Rough figures, taken from calculations and perturbed at random

beta-N4Si3, hydrogen–magnesium complex (H_{i}–Mg_{Si}) | approximate hybrid DFT (HSE06) | E_bind for Mg_{Si}′′ + H_{i}′ ⇌ (Mg_{Si}–H_{i})′′′ (positive = bound) -0.64 eV
monoclinic HfO2 in P21/c, Y on Hf's site next to Zr on Hf's site | approximate hybrid DFT (HSE06) (remark: the host may rearrange around Y_Hf(+1)) | E_bind for Y_{Hf}• + Zr_{Hf}× ⇌ (Y_{Hf}–Zr_{Hf})• (positive = bound) -0.3 eV
diamond cubic Si in No. 227, platinum–carbon complex (Pt_{Si}–C_{Si}) | approximate hybrid DFT (HSE06) | E_bind for C_{Si}× + Pt_{Si}× ⇌ (C_{Si}–Pt_{Si})× (positive = bound) 0.54 eV